Surrogate-model predictions

formula & theory & remark & result \\
\hline
Pt(100) deposited on AlInP₂(001) [zincblende (100)] & estimated r2SCAN+rVV10 & this method failed a lab check: work of separation & work per unit area to separate the interface into two free surfaces 2.81 J/m^2 \\
AlInAs₂(001) [zincblende (100)] deposited on LaAsTe(001) & estimated r2SCAN+rVV10 & - & work per unit area to separate the interface into two free surfaces 0.84 J/m^2 \\
RuAl(100) deposited on Pt₂Si(101) & estimated r2SCAN+rVV10 & - & work per unit area to separate the interface into two free surfaces 3.95 J/m^2 \\
Nb₂Se₃(101̄) deposited on SrNbO₃(100) & estimated r2SCAN+rVV10 & - & work per unit area to separate the interface into two free surfaces 1.32 J/m^2 \\
Rh₂P(111) deposited on In(101) & estimated r2SCAN+rVV10 & - & work per unit area to separate the interface into two free surfaces 2.18 J/m^2 \\
CuAlS₂(110) deposited on Lu₂WO₆(001) & estimated r2SCAN+rVV10 & - & work per unit area to separate the interface into two free surfaces 1.59 J/m^2 \\
HfSe₃(001) deposited on ZnO(112̄0) & estimated r2SCAN+rVV10 & - & work per unit area to separate the interface into two free surfaces 0.44 J/m^2 \\
TiIr₃(110) deposited on Mo₂B(001) & estimated r2SCAN+rVV10 & - & work per unit area to separate the interface into two free surfaces 5.83 J/m^2 \\
Pm-3m FeRh(110) on C2/m CuAl(001) & estimated r2SCAN+rVV10 & - & work per unit area to separate the interface into two free surfaces 3.09 J/m^2 \\
Tl(0001) deposited on CdCl₂(0001) & estimated r2SCAN+rVV10 & this method failed a lab check: work of separation & work per unit area to separate the interface into two free surfaces 0.31 J/m^2 \\
P42/mnm SnO2(110) on Pnma SrZnO2(101) & estimated r2SCAN+rVV10 & - & work per unit area to separate the interface into two free surfaces 1.13 J/m^2 \\
P63/mmc Ti3Al(0001) on I4/m Nb5Te4(100) & estimated r2SCAN+rVV10 & - & work per unit area to separate the interface into two free surfaces 1.59 J/m^2 \\
Nb₃Au(100) deposited on Lu₂WO₆(101) & estimated r2SCAN+rVV10 & this method failed a lab check: work of separation & work per unit area to separate the interface into two free surfaces 2.55 J/m^2 \\
Th(111) deposited on CoAl(110) & estimated r2SCAN+rVV10 & - & work per unit area to separate the interface into two free surfaces 3.26 J/m^2 \\
Y(0001) deposited on Ca-terminated CaZrO₃(010) & estimated r2SCAN+rVV10 & this method failed a lab check: a work of adhesion's change between two substrates & reversible work per unit area to separate the interface into two free surfaces 1.65 J/m^2 \\
ZrS(001) deposited on LaMg₃(100) & estimated r2SCAN+rVV10 & - & work per unit area to separate the interface into two free surfaces 1.22 J/m^2 \\
NdZn(111) deposited on In(001) & estimated r2SCAN+rVV10 & - & work per unit area to separate the interface into two free surfaces 2.02 J/m^2 \\
Fm-3m Au(100) on Cmcm YGe3(010) & estimated r2SCAN+rVV10 & - & work per unit area to separate the interface into two free surfaces 2.72 J/m^2 \\
Pm-3m SrMg(111) on Pnma SrY2O4(100) & estimated r2SCAN+rVV10 & this method failed a lab check: work of separation & work per unit area to separate the interface into two free surfaces 1.22 J/m^2 \\
NbIr₃(110) deposited on CsS(011) & estimated r2SCAN+rVV10 & this method failed a lab check: work of separation & work per unit area to separate the interface into two free surfaces 1.56 J/m^2 \\
NiSb₂(010) deposited on Sr₂Ge(100) & estimated r2SCAN+rVV10 & this method failed a lab check: work of separation & work per unit area to separate the interface into two free surfaces 1.5 J/m^2 \\
SrMg(110) deposited on Na₂Se(110) & estimated r2SCAN+rVV10 & this method failed a lab check: work of separation & work per unit area to separate the interface into two free surfaces 0.59 J/m^2 \\
ScGe(010) deposited on InSb(110) & estimated r2SCAN+rVV10 & this method failed a lab check: work of separation & work per unit area to separate the interface into two free surfaces 1 J/m^2 \\
I4/mmm In(001) on I41/a SrZnF4(001) & estimated r2SCAN+rVV10 & this method failed a lab check: work of separation & work per unit area to separate the interface into two free surfaces 0.3 J/m^2 \\